1. amorphous Ga34Ge12Sb9Se45: ML-r2SCAN+rVV10 (remark: a learned potential made the glass) formation energy -0.4 eV per atom
2. La₃MgMnAlSeO₈ (P1̄, no. 2): ML-hybrid DFT (HSE06) optical dielectric constant 5.0
3. Pr₂MgSn₂ (P4/mbm, no. 127): ML-DFT (r2SCAN) formation energy from the elements -0.8 eV per atom
4. Si-terminated La₂SiO₅ (010) covered by Fe (110): ML-r2SCAN+rVV10 with HSE06 band edges Ec − EF at the interface 2.0 eV
5. Mo₃W electrode on a-Al₂O₃: ML-DFT (r2SCAN) (remark: a learned potential made the glass) work per unit area to separate the interface without relaxation 2.3 J/m2
6. amorphous La2Zr2O7 on GaN: ML-r2SCAN with hybrid band edges (remark: a learned potential made the glass; this method failed a lab check) CBO (La₂Zr₂O₇ relative to GaN) 1.7 eV
7. Ba₂OTe (P4/nmm, no. 129), substitutional N impurity at the Te site (N_Te), growth conditions giving the lowest defect formation energy: ML-r2SCAN+rVV10 with HSE06 band edges (remark: further charges may be stable) defect formation energy E^f for a mid-gap Fermi level 2.4 eV
8. glassy Sn₀.₄₉Al₀.₃₂In₀.₁₉O₁.₇₅: ML-r2SCAN+rVV10 (remark: a learned potential made the glass) formation energy -2.2 eV per atom
9. glassy Se₀.₄₃As₀.₃₄S₀.₂₃: ML-r2SCAN+rVV10 (remark: a learned potential made the glass) formation energy 0.0 eV per atom
10. HfTa electrode on a-Al₂O₃, interfacial oxygen 2 nm⁻²: ML-DFT (r2SCAN) (remark: a learned potential made the glass; this method failed a lab check) WF_eff 3.7 eV
11. monolayer HfS2 on Ag(111): ML-r2SCAN+rVV10 with HSE06 band edges (remark: this method failed a lab check) Ec − EF at the interface 0.2 eV
12. YF₃ (001) covered by Nb (110): ML-r2SCAN+rVV10 with HSE06 band edges Ec − EF at the interface 3.4 eV
13. Cu₂H₂₈C₁₉I₄N₈ (C2/m, no. 12), N vacancy (V_N): ML-r2SCAN with HSE06 band edges (remark: further charges may be stable) charge-state transition level (+1/0) referenced to the VBM 0.3 eV
14. ZnO (0001̄) with a V₂C overlayer: ML-DFT (r2SCAN) areal energy density of the interface -1.3 J/m2
15. CsRb₂SrCl₅ (Immm, no. 71): ML-r2SCAN+rVV10 mh 4 m₀
16. amorphous Ge82Y18 oxynitride with 10% N: an ML model of a learned potential mass density ρm 3.9 g/cm^3